The following values are all machine-learning estimates of the named functional's results, rather than calculations or measurements. Some random noise has been added.

At the ML-r2SCAN level, the dopant segregation energy for an interface between TiN and Ge(110) containing substitutional Sb on the Ge site (remark: an idealized interface) is -1.24 eV.
Q: What is the ML-r2SCAN minimum segregation energy (interface minus semiconductor interior, at the most favourable site) for Al on the Si sublattice placed at the Pd2Si-on-SiGe(110) interface (remark: an idealized interface)? A: -0.7 eV.
If you need the solute segregation energy (energy with the dopant at its preferred interface site less that with it in the semiconductor) for a single Nb interstitial sitting between the Eu film and the SiGe(001) surface (remark: an idealized interface), ML-r2SCAN gives -2.3 eV.
Going by ML-r2SCAN, the segregation energy per atom (most stable interface position minus a position inside the semiconductor) for the HfMo2/Si(001) interface with Se on the Si sublattice (remark: an idealized interface) should be about -3.12 eV.
ML-r2SCAN puts the bulk-to-interface transfer energy (dopant energy at the best interface site minus that in the semiconductor) for the Mo3Ga (relaxed from COD 4003990)/Si(001) interface with the Pd_i defect (remark: an idealized interface) at about -1.72 eV.
Method: ML-r2SCAN; property: bulk-to-interface segregation energy; structure: Cu at an interstitial site at the interface of Si(111) with an overlayer of Y5Ge3 (remark: an idealized interface); value: about -2.2 eV.
The segregation energy (dopant energy at the best interface site minus that inside the semiconductor) obtained with ML-r2SCAN for one Nb atom in an interstitial position in the interfacial region of CaAg/Ge(001) (remark: an idealized interface) is -3.1 eV.
Property: interfacial segregation energy (energy at the preferred interface site, taking the semiconductor interior as zero); system: an extra Ni atom between lattice sites at the interface of Hf5Si3 on Ge(111) (remark: an idealized interface); ML-r2SCAN value: -2.3 eV.
This section concerns a single Mg atom replacing Si in the interfacial region of PtGe2/Si(001) (remark: an idealized interface), whose bulk-to-interface segregation energy in ML-r2SCAN is -3.3 eV.
Evaluating the interfacial dopant segregation energy for C substituting for Si at the interface that Si(001) forms with Y5Ge3 (remark: an idealized interface) with ML-r2SCAN gives about -0.3 eV.
If you need the segregation energy (negative when the best interface site is more stable than a site inside the semiconductor) for amorphous Ta0.7Ga0.3O2.2 on Si(001) with the Zn interstitial at the interface (remark: an idealized interface; a learned potential made the glass), ML-r2SCAN gives about -1.1 eV.
The ML-r2SCAN number for the segregation energy (final minus initial energy as the dopant leaves the semiconductor interior for the best interface site) of a substitutional Te atom at the Y/Si(110) interface (remark: an idealized interface) is -2.7 eV.
